Estimates, from a fitted model

# ML-estimated room-temperature resistivity [μΩ·cm]; ML-estimated bulk modulus [gigapascals]; ML-estimated thermal conductivity λ [W/(m K)]
Li2CaMn2N2 (I41/amd): 378, 74, 4.56
TaPtTe5: 48.5, 42.3, 16.7
HoNi2B2O: 46.9, 193, 19.8
ZrSiNi: 186, 170, 8.9
EuAlNi: 73, 66, 10.5
YbCo2Ge2: 34.3, 116, 25.2
Ho3BaAs: 164, 40.0, 1.33
PrCu3C: 49.8, 109, 17.8